Compound; Space group; Method; Real relative permittivity (n² − k²) at 633 nm
Mg-Co-Zn compound MgCoZn11; C2/m; ML-r2SCAN; -10.2
CuRbSi (copper rubidium silicide); F-43m; ML-r2SCAN; -2.8
TaIrGa; P-6m2; ML-r2SCAN; 14.7
Sr-Pd-Y compound SrPdY4; P-6m2; ML-r2SCAN; -2.3
Zr4NbTc2Ru2W2; Fm-3m; ML-r2SCAN; 4.3
Ag-Pd-Sn compound Ag2Pd2Sn; C2/m; ML-r2SCAN; -7.4
silicon monosulfide (SiS); I4mm; ML-r2SCAN; 8.0
BaSnP (barium tin phosphide); P4/nmm; ML-r2SCAN+rVV10; 2.9
MoPtB2; P21/m; ML-r2SCAN; 3.1
Ba-Sr-La-Sn compound Ba7SrLa8Sn8; P1; ML-r2SCAN; 5.2
BaHg2; P6/mmm; ML-r2SCAN; -8.2
Fe6IrGe; R-3m; ML-r2SCAN; -5.5
Y-Ni-Sn compound Y2NiSn6; Cmmm; ML-r2SCAN; -3.3
Zr5Ge3P; I4/mmm; ML-r2SCAN; 5.8
Nb6Mo5Ru; Immm; ML-r2SCAN; -4.1
Zr4As3 (zirconium arsenide); C2/m; ML-r2SCAN; 1.1
Sr-Pd-Zn compound Sr6Pd2Zn; P-31m; ML-r2SCAN; -8.3
manganese monogermanide (MnGe); P2_13; ML-r2SCAN; 3.8
MgSb2Se3; Immm; ML-r2SCAN; 7.2
SrGa3Au; I4mm; ML-r2SCAN; -8.6
La5ZnSi3 (lanthanum zinc silicide); P6_3/mcm; ML-r2SCAN; 3.2
YCuNiS4 (yttrium copper nickel sulfide); Pnma; ML-r2SCAN+rVV10; 3.3
MgCrTe (magnesium chromium telluride); F-43m; ML-r2SCAN; 5.5
Cu-Ir-Sn compound CuIr4Sn6; I-42m; ML-r2SCAN; 12.6